Surrogate-model predictions

tetragonal Ta2Ni(110) covered by tetragonal Ta5Si3(110) by ML-predicted r2SCAN+rVV10 -> work of separation W_sep 5.05 J m-2
rhombohedral YI3(0001) covered by tetragonal YSi2(101) by ML-predicted r2SCAN+rVV10 (remark: this method failed a lab check: work of separation) -> work of separation W_sep 0.47 J m-2
tetragonal NbPd3(001) covered by cubic RhSi(110) by ML-predicted r2SCAN+rVV10 -> work of separation W_sep 3.99 J m-2
cubic SrTiO3(100) covered by cubic ZrMo2(100) by ML-predicted r2SCAN+rVV10 (remark: this method failed a lab check: work of separation) -> work of separation W_sep 2.98 J m-2
film of Na(110) on anti-CdI2-type Nb2C(01−11) by ML-predicted r2SCAN+rVV10 (remark: this method has passed no lab check, and failed one on pairs that react) -> work of separation W_sep 1.24 J m-2
rhombohedral CsICl2(11-20) covered by body-centered cubic W(110) by ML-predicted r2SCAN+rVV10 (remark: this method failed a lab check: work of separation) -> work of separation W_sep 1.59 J m-2
I4/mmm MoSi2(001) on Pm-3m ScAl3(100) by ML-predicted r2SCAN+rVV10 -> work of separation W_sep 2.69 J m-2
film of TiN(001) on Ga2O3(11−20) (corundum type) by ML-predicted r2SCAN+rVV10 (remark: this method failed a lab check: a work of adhesion's change between two substrates) -> work of separation W_sep 1.61 J m-2